{"compound": "Sr0.5Pb0.5Zr0.75Ti0.25O3/Sr0.5Pb0.5Zr0.5Ge0.5O3 on KNbO3(001)", "method": "an ML model of a dielectric-dependent hybrid + SOC", "remark": "this method failed a lab check", "valence band offset Ev(Sr0.5Pb0.5Zr0.75Ti0.25O3) − Ev(Sr0.5Pb0.5Zr0.5Ge0.5O3) [eV]": 0.2}
{"compound": "interface of Ba0.5Ca0.5HfO3 with Sr0.5Pb0.5SnO3, strained to LaSc0.25In0.75O3 (001)", "method": "an ML model of a dielectric-dependent hybrid + SOC", "remark": "this method failed a lab check", "valence band offset Ev(Ba0.5Ca0.5HfO3) − Ev(Sr0.5Pb0.5SnO3) [eV]": -0.8}
{"compound": "interface of β-Al0.5Ga1.5O3 with β-AlIn0.5Ga0.5O3, strained to β-Ga2O3 (010)", "method": "an ML model of a dielectric-dependent hybrid + SOC", "remark": "this method failed a lab check", "valence band offset Ev(β-Al0.5Ga1.5O3) − Ev(β-AlIn0.5Ga0.5O3) [eV]": 0.1}
{"compound": "SrSnO3/LaScO3 on BiSc0.25In0.75O3(001)", "method": "an ML model of a dielectric-dependent hybrid + SOC", "remark": "this method failed a lab check", "valence band offset Ev(SrSnO3) − Ev(LaScO3) [eV]": -0.6}
{"compound": "interface of La0.5Y0.5ScO3 with CaZrO3, strained to LaScO3 (001)", "method": "an ML model of a dielectric-dependent hybrid + SOC", "remark": "this method failed a lab check", "valence band offset Ev(La0.5Y0.5ScO3) − Ev(CaZrO3) [eV]": 0.5}
{"compound": "interface of Y0.5Bi0.5InO3 with SrSnO3, strained to SrTiO3 (001)", "method": "an ML model of a dielectric-dependent hybrid + SOC", "remark": "this method failed a lab check", "valence band offset Ev(Y0.5Bi0.5InO3) − Ev(SrSnO3) [eV]": 1.7}
{"compound": "β-AlGaO3/β-Al0.75In0.5Ga0.75O3 on β-Al0.5Ga1.5O3(010)", "method": "an ML model of a dielectric-dependent hybrid + SOC", "remark": "this method failed a lab check", "valence band offset Ev(β-AlGaO3) − Ev(β-Al0.75In0.5Ga0.75O3) [eV]": -0.1}
{"compound": "interface of β-Al1.25In0.25Ga0.5O3 with β-Al1.5Ga0.5O3, strained to β-Ga2O3 (010)", "method": "an ML model of a dielectric-dependent hybrid + SOC", "remark": "this method failed a lab check", "valence band offset Ev(β-Al1.25In0.25Ga0.5O3) − Ev(β-Al1.5Ga0.5O3) [eV]": 0.0}
{"compound": "interface of Sr0.5Pb0.5Hf0.5Ti0.5O3 with SrZr0.75Sn0.25O3, strained to NdScO3 (001)", "method": "an ML model of a dielectric-dependent hybrid + SOC", "remark": "this method failed a lab check", "valence band offset Ev(Sr0.5Pb0.5Hf0.5Ti0.5O3) − Ev(SrZr0.75Sn0.25O3) [eV]": 1.5}
{"compound": "interface of BaZrO3 with KNbO3, strained to Sr0.5Pb0.5HfO3 (001)", "method": "an ML model of a dielectric-dependent hybrid + SOC", "remark": "this method failed a lab check", "valence band offset Ev(BaZrO3) − Ev(KNbO3) [eV]": -0.6}
{"compound": "interface of NaTaO3 with NaTa0.5Nb0.5O3, strained to K0.5Ag0.5TaO3 (001)", "method": "an ML model of a dielectric-dependent hybrid + SOC", "remark": "this method failed a lab check", "valence band offset Ev(NaTaO3) − Ev(NaTa0.5Nb0.5O3) [eV]": -0.1}
{"compound": "interface of YInO3 with PbTiO3, strained to KTaO3 (001)", "method": "an ML model of a dielectric-dependent hybrid + SOC", "remark": "this method failed a lab check", "valence band offset Ev(YInO3) − Ev(PbTiO3) [eV]": -1.0}
{"compound": "interface of Sr0.5Pb0.5HfO3 with LaSc0.25Lu0.75O3, strained to BaSnO3 (001)", "method": "an ML model of a dielectric-dependent hybrid + SOC", "remark": "this method failed a lab check", "valence band offset Ev(Sr0.5Pb0.5HfO3) − Ev(LaSc0.25Lu0.75O3) [eV]": 0.3}
{"compound": "interface of β-Al0.25In0.25Ga1.5O3 with β-AlGaO3, strained to β-Al0.25Ga1.75O3 (−201)", "method": "an ML model of a dielectric-dependent hybrid + SOC", "remark": "this method failed a lab check", "valence band offset Ev(β-Al0.25In0.25Ga1.5O3) − Ev(β-AlGaO3) [eV]": 0.3}
{"compound": "interface of β-Al1.25In0.5Ga0.25O3 with β-Al0.5Ga1.5O3, strained to β-Al0.25Ga1.75O3 (−201)", "method": "an ML model of a dielectric-dependent hybrid + SOC", "remark": "this method failed a lab check", "valence band offset Ev(β-Al1.25In0.5Ga0.25O3) − Ev(β-Al0.5Ga1.5O3) [eV]": 0.2}
{"compound": "interface of LaAl0.5Lu0.5O3 with La0.5Bi0.5Al0.25In0.75O3, strained to SrHf0.75Ti0.25O3 (001)", "method": "an ML model of a dielectric-dependent hybrid + SOC", "remark": "this method failed a lab check", "valence band offset Ev(LaAl0.5Lu0.5O3) − Ev(La0.5Bi0.5Al0.25In0.75O3) [eV]": -0.5}
{"compound": "interface of β-Al0.75In0.5Ga0.75O3 with β-Al0.25Ga1.75O3, strained to β-Al1.25In0.5Ga0.25O3 (010)", "method": "an ML model of a dielectric-dependent hybrid + SOC", "remark": "this method failed a lab check", "valence band offset Ev(β-Al0.75In0.5Ga0.75O3) − Ev(β-Al0.25Ga1.75O3) [eV]": 0.0}
{"compound": "β-Al1.25In0.5Ga0.25O3/β-Al0.5In0.25Ga1.25O3 on β-Ga2O3(001)", "method": "an ML model of a dielectric-dependent hybrid + SOC", "remark": "this method failed a lab check", "valence band offset Ev(β-Al1.25In0.5Ga0.25O3) − Ev(β-Al0.5In0.25Ga1.25O3) [eV]": -0.2}
{"compound": "interface of Sr0.5Pb0.5Sn0.75Ti0.25O3 with Sr0.5Ca0.5HfO3, strained to SrTiO3 (001)", "method": "an ML model of a dielectric-dependent hybrid + SOC", "remark": "this method failed a lab check", "valence band offset Ev(Sr0.5Pb0.5Sn0.75Ti0.25O3) − Ev(Sr0.5Ca0.5HfO3) [eV]": 1.1}
{"compound": "interface of β-Al0.25In0.25Ga1.5O3 with β-Al1.5Ga0.5O3, strained to β-Al1.5In0.5O3 (−201)", "method": "an ML model of a dielectric-dependent hybrid + SOC", "remark": "this method failed a lab check", "valence band offset Ev(β-Al0.25In0.25Ga1.5O3) − Ev(β-Al1.5Ga0.5O3) [eV]": 0.5}
{"compound": "interface of SrHfO3 with KTaO3, strained to SrHf0.5Ti0.5O3 (001)", "method": "an ML model of a dielectric-dependent hybrid + SOC", "remark": "this method failed a lab check", "valence band offset Ev(SrHfO3) − Ev(KTaO3) [eV]": -0.3}
{"compound": "interface of β-In0.5Ga1.5O3 with β-Al0.5In0.5GaO3, strained to β-Ga2O3 (001)", "method": "an ML model of a dielectric-dependent hybrid + SOC", "remark": "this method failed a lab check", "valence band offset Ev(β-In0.5Ga1.5O3) − Ev(β-Al0.5In0.5GaO3) [eV]": -0.1}
{"compound": "interface of La0.5Y0.5Al0.5Sc0.5O3 with SrTiO3, strained to SrTiO3 (001)", "method": "an ML model of a dielectric-dependent hybrid + SOC", "remark": "this method failed a lab check", "valence band offset Ev(La0.5Y0.5Al0.5Sc0.5O3) − Ev(SrTiO3) [eV]": -0.4}
{"compound": "Ba0.5Sr0.5HfO3/La0.5Y0.5ScO3 on CaSnO3(001)", "method": "an ML model of a dielectric-dependent hybrid + SOC", "remark": "this method failed a lab check", "valence band offset Ev(Ba0.5Sr0.5HfO3) − Ev(La0.5Y0.5ScO3) [eV]": -0.5}